Machine-learning estimates, not calculations

Compound & Symmetry & System & Functional & Result \\
\hline
monoclinic ZrO2 & P21/c & W on Zr's site next to Y on Zr's site & ML-predicted DFT-HSE06 & binding energy (positive if they attract) (W_Zr(-1) + Y_Zr(-1) → W_Zr–Y_Zr(-2)) -0.12 eV \\
CuAu-I ordered In0.5Ga0.5As & P-4m2, tetragonal & Co_i–Zn_Ga, ordered mixed crystal & ML-estimated DFT-HSE06 & binding energy (positive if they attract) (between neutral defects) 1.09 eV \\
ferroelectric orthorhombic hafnium dioxide & - & Ni_i–Si_Hf & estimated DFT-HSE06 & binding energy (positive if they attract) (Si_Hf(-2) + Ni_i(-2) → Si_Hf–Ni_i(-4)) 0.9 eV \\
C & Fd-3m & Sc on C's site next to interstitial Be & ML-predicted DFT-HSE06 & binding energy (positive if they attract) (between neutral defects) 3.9 eV \\
tetragonal rutile stannic oxide & - & Li_Sn–Ca_Sn & ML-DFT-HSE06 & binding energy (positive if they attract) (Ca_Sn(-2) + Li_Sn(-2) → Ca_Sn–Li_Sn(-4)) -0.81 eV \\
tetragonal germanium oxide & - & Ni_i–H_i & surrogate DFT-HSE06 & binding energy (positive if they attract) (H_i(+1) + Ni_i(+2) → H_i–Ni_i(+3)) -0.59 eV \\
hafnon (hafnium orthosilicate) & - & Si_Hf–Al_Hf & surrogate DFT-HSE06 & binding energy (positive if they attract) (Fermi level at the conduction band's bottom) -0.24 eV \\
gallium(III) arsenide & - & Mg_Ga–Mg_Ga & estimated DFT-HSE06 & binding energy (positive if they attract) (Mg_Ga(-1) + Mg_Ga(-1) + h⁺ → Mg_Ga–Mg_Ga(-1)) -0.05 eV \\
rutile titania & - & N_O–C_O & estimated DFT-HSE06 & binding energy (positive if they attract) (C_O(0) + N_O(-1) → C_O–N_O(-1)) 0.72 eV \\
wurtzite ZnO & P63mc & Hf on Zn's site next to N on O's site & estimated DFT-HSE06 & binding energy (positive if they attract) (Fermi level at mid-gap) 1.32 eV \\
monoclinic indium gallium zinc oxide & P2/m, monoclinic & Ti_Zn–Cd_In, ordered mixed crystal & ML-estimated DFT-HSE06 & binding energy (positive if they attract) (Fermi level at the conduction band's bottom) 0.71 eV \\
C-type yttrium(III) oxide & - & Cl_i–Ge_Y & ML-DFT-HSE06 & binding energy (positive if they attract) (Ge_Y(+1) + Cl_i(0) → Ge_Y–Cl_i(+1)) 0.67 eV \\